Rough figures, taken from calculations and perturbed at random

BeO in P63mc, Hf migration by the interstitial mechanism, wurtzite, charge +4 / approximate r2SCAN meta-GGA / migration energy barrier E_m parallel to the (0 0 1) plane: 1.93 eV
GaAs in F4̄3m, #216, vacancy-assisted diffusion of substitutional scandium on gallium sites, zinc-blende, triply negative / approximate r2SCAN meta-GGA / migration barrier for 3D percolation: 1.96 eV
CaF2 in Fm-3m, Al migration by the interstitial mechanism, fluorite-type, charge +1 / approximate r2SCAN meta-GGA / migration barrier for 3D percolation: 1.03 eV
In2O3 in Ia-3, vanadium migration by the interstitial mechanism, bixbyite, charge +3, unpaired electrons: 2 / approximate HSE06 hybrid DFT / migration barrier for 3D percolation: 1.54 eV
SiC in P63mc, Au migration by the interstitial mechanism, 4H, charge +1 / approximate r2SCAN meta-GGA / migration energy barrier E_m parallel to the (0 0 1) plane: 0.99 eV
TaC in Fm3̄m, #225, migration of the hydrogen interstitial, rock-salt / approximate r2SCAN meta-GGA / migration barrier for 3D percolation: 0.37 eV
GaP in F-43m, Si migration by the interstitial mechanism, zinc-blende, charge +2 / approximate r2SCAN meta-GGA / migration barrier for 3D percolation: 1.08 eV
BAs in F4̄3m, #216, vacancy-assisted diffusion of substitutional iron on boron sites, zinc-blende, triply negative, unpaired electrons: 1 / approximate r2SCAN meta-GGA (remark: If the spin changes on the way, to 3 unpaired electrons, the barrier in r2SCAN could be as low as 2.51 eV; In HSE06 the form with 3 unpaired electrons is 0.38 eV lower, and its own barrier is 2.86 eV; In r2SCAN, in the smaller cell, this record's own spin lies at only 2.30 eV at the highest saddle of the path with 3 unpaired electrons) / migration barrier for 3D percolation: 3.13 eV